Surrogate-model predictions

| Formula | Method | Remark | W_sep [J m⁻²] |
|---|---|---|---|
| LuRh2(100) [Fd-3m]/Ca(110) [Fm-3m] stack | ML-predicted r2SCAN+rVV10 | - | 2.71 |
| Ge(110) [Fd-3m]/TlInSe2(211) [I4/mcm] stack | ML-predicted r2SCAN+rVV10 | - | 0.79 |
| I-42m V3S(101) on R-3m B(01-12) | ML-predicted r2SCAN+rVV10 | this method failed a lab check: work of separation | 4.01 |
| Ni(100) [Fm-3m]/FeNi3(111) [Pm-3m] stack | ML-predicted r2SCAN+rVV10 | - | 4.28 |
| P-3m1 HfS2(0001) on Pnma SrCaGe(001) | ML-predicted r2SCAN+rVV10 | - | 0.93 |
| Co2MnSi(111) [Fm-3m]/Rh(100) [Fm-3m] stack | ML-predicted r2SCAN+rVV10 | - | 4.96 |
| Pt(110) [Fm-3m]/Pd2B(101) [Pnnm] stack | ML-predicted r2SCAN+rVV10 | - | 4.07 |
| AlP(111)A [F-43m]/CaI2(0001) [P-3m1] stack | ML-predicted r2SCAN+rVV10 | - | 0.24 |
| Lu(0001) [P63/mmc]/HfSiS(001) [P4/nmm] stack | ML-predicted r2SCAN+rVV10 | - | 2.09 |
| GaS(0001) [P63/mmc]/Pb3O4(110) [Pbam] stack | ML-predicted r2SCAN+rVV10 | - | 0.27 |
| Bi(0001) on a TiO2(100) (rutile type) substrate | ML-predicted r2SCAN+rVV10 | this method failed a lab check: a work of adhesion's change between two substrates | 0.3 |
| Sr2Nb5O9(001) [P4/mmm]/Ti3Al(0001) [P63/mmc] stack | ML-predicted r2SCAN+rVV10 | - | 2.35 |
| VN(100) [Fm-3m]/InTe(100) [Fm-3m] stack | ML-predicted r2SCAN+rVV10 | - | 0.77 |
| RhTe(10-11) [P63/mmc]/GeSe(100) [Pnma] stack | ML-predicted r2SCAN+rVV10 | this method failed a lab check: work of separation | 1.28 |
| WC(11-20) [P-6m2]/Ar(111) [Fm-3m] stack | ML-predicted r2SCAN+rVV10 | this method failed a lab check: work of separation | 0.15 |
| Ag3Sn(001) [Pmmn]/TaNi3(010) [Pmmn] stack | ML-predicted r2SCAN+rVV10 | - | 3.28 |
| FePt(100) [P4/mmm]/SnNb2O6(100) [C2/c] stack | ML-predicted r2SCAN+rVV10 | this method failed a lab check: work of separation | 1.3 |
| PtGe2(110) [Pnnm]/Ba2MgWO6(110) [Fm-3m] stack | ML-predicted r2SCAN+rVV10 | this method failed a lab check: work of separation | 1.47 |
| Ni(001) on VC(110) (rock salt structure) | ML-predicted r2SCAN+rVV10 | this method has passed no lab check, and failed one on pairs that react | 4.82 |
| CuTe(001) [Pmmn]/AgScSe2(10-10) [P-3m1] stack | ML-predicted r2SCAN+rVV10 | this method failed a lab check: work of separation | 0.34 |
| Ni3Se2(01-12) [R32]/Ca3BiN(110) [Pm-3m] stack | ML-predicted r2SCAN+rVV10 | this method failed a lab check: work of separation | 0.88 |
| R-3m NaRhO2(0001) on R-3c LaAlO3(0001) | ML-predicted r2SCAN+rVV10 | - | 1.49 |
| YCu5(0001) [P6/mmm]/CuAl2(110) [I4/mcm] stack | ML-predicted r2SCAN+rVV10 | - | 3.51 |
| KPrS2(10-14) [R-3m]/BaMg2Bi2(0001) [P-3m1] stack | ML-predicted r2SCAN+rVV10 | - | 0.66 |
| P-1 HfZrO4(001) [baddeleyite (001)] on Cmcm CsCuO(100) | ML-predicted r2SCAN+rVV10 | - | 1.15 |
| TiRu(111) [Pm-3m]/BaMg2As2(0001) [P-3m1] stack | ML-predicted r2SCAN+rVV10 | this method failed a lab check: work of separation | 3.1 |
| Sr(111) on GaN(10−10) (wurtzite structure) | ML-predicted r2SCAN+rVV10 | this method failed its lab check | 1.72 |
| Mn2Au(110) [I4/mmm]/TeO3(0001) [R-3c] stack | ML-predicted r2SCAN+rVV10 | this method failed a lab check: work of separation | 4.68 |
| PtCoO2(0001) [R-3m]/CuBS2(103) [I-42d] stack | ML-predicted r2SCAN+rVV10 | this method failed a lab check: work of separation | 3.29 |
| Zr2Si(101) [I4/mcm]/ZnAl2Se4(100) [I-4] stack | ML-predicted r2SCAN+rVV10 | this method failed a lab check: work of separation | 1.43 |
| I4/mcm RbN3(100) on I-42m Cu2HgSiTe4(103) | ML-predicted r2SCAN+rVV10 | - | 0.36 |
| Rh(111) [Fm-3m]/MnAl(001) [P4/mmm] stack | ML-predicted r2SCAN+rVV10 | - | 5.04 |